Rough figures, taken from calculations and perturbed at random.

Method: approximate DFT (r2SCAN); property: lowest obtained energy ΔE_min at 4.52 Å defect spacing and charge -2, measured from the closest-pair configuration; structure: La on Zr's site next to N on O's site in monoclinic ZrO2 (P21/c); value: 0.06 eV.
The approximate DFT (r2SCAN) value of the relative energy (Al site in the 2nd atomic layer of Al0.25Ga0.75As vs. main interface site) for Mg substituting for Al or Ga at the Al0.25Ga0.75As/GaAs(001) interface (incorporated dose: 1.56x10^14 at/cm2) is 0.10 eV.
If approximate HSE06 + SOC is used for As substituting for Ge in the amorphous layer at the Ti0.50(Si,Ge)0.50/Si0.5Ge0.5 interface (site 6, coordinated by 7 Ti, 1 Ge and 1 Si, sample 4), the resulting ΔE_seg (bulk reference) is about -1.27 eV.
The value we adopt for the approximate hybrid DFT (HSE06) ε(2−/0) − Ev of a C–Be defect pair (CB–BeB) in cubic BN is about 5.4 eV.
Based on approximate DFT (r2SCAN), the relative energy (Ga site in the 2nd atomic layer of In0.5Ga0.5As vs. main interface site) for substitutional B on the Al, Ga or In site at the In0.5Al0.5As/In0.5Ga0.5As(001) heterointerface (incorporated dose: 1.44x10^14 at/cm2) is estimated at about 0.01 eV.
Q: What is the approximate hybrid DFT (HSE06) metastable Ec − ε(4+/5+) for a Si–Ga defect pair (SiC–GaSi) in 4H-SiC (remark: Ga_Si–Si_C(+5) can rearrange into a lower defect; Ga_Si–Si_C(+5) may not be converged; Ga_Si–Si_C can rearrange into a lower defect)? A: about 2.6 eV.
For substitutional Ge on the Al, Ga or In site at the In0.5Al0.5As/In0.5Ga0.5As(001) heterointerface (incorporated dose: 1.44x10^14 at/cm2), the approximate DFT (r2SCAN) energy at the In site in bulk In0.5Al0.5As relative to the main interface site is about 0.08 eV.
According to approximate DFT (r2SCAN), the migration barrier in all three dimensions for Ta migration by the interstitial mechanism in SiGe (F-43m, ordered zinc-blende, charge +1, unpaired electrons: 2) equals 1.92 eV.
The predicted ideal work of separation for Ibam Ba2ZnBi2(010) on Aea2 Si2CN4(100), using approximate r2SCAN+rVV10, is 1.46 J m-2.
